Estimates, from a fitted model

# ML-estimated linear thermal expansion coefficient [10⁻⁶/K]; ML-estimated rigidity [GPa]; ML-estimated heat of formation [eV/at.]; ML-estimated total thermal conductivity [W m⁻¹ K⁻¹]
Ga2Sr3N4 11 52 -0.83 3.0
Mg0.6Ba0.4O 13 60 -3.02 3.7
Sr3Al2.7In0.3N5 9 56 -1.24 2.8
NiCo2CeLaO7 11 65 -2.43 3.4
TiH1.44Ru0.06 13 61 -0.47 9
Ga136Na24 21 21.1 -0.11 26
Lu6Ca3Si2O16 9 69 -3.68 2.3
Se4SiZr 11 20.8 -1.03 1.7
SrKCl3 31 11.0 -2.63 1.5
Mg6Ge2P2O15 8 61 -2.83 3.4
ReZr2Ba2KO10 10 51 -3.01 1.4
AgH5C5BrN3O3 (P21212, No. 18) 25 7.2 -0.28 1.2
HfN0.9163Pr0.0187 7.4 168 -1.91 44
GdC0.08N3.92 (P4/mbm, No. 127) 18 29.8 -0.34 4.5
Ca0.9Sr0.1O 13 75 -3.27 9
CuHfPr3Sb3O15 7.9 62 -2.62 2.2
Sn1.65Ge0.35O4 4.9 102 -1.96 31
Al2TiSe5 15 21.8 -1.12 1.4
Ti0.4Zr0.6C 7.6 174 -1.02 33
CoP6 8 89 -0.29 12
Zr2La2O5Se2 8 55 -3.38 3.0
Na24Ge136 14 28.8 -0.03 11
Cr2.3Fe0.7O4 (Fd-3m) 6.5 71 -2.18 6.5
YGe3 15 43.0 -0.53 20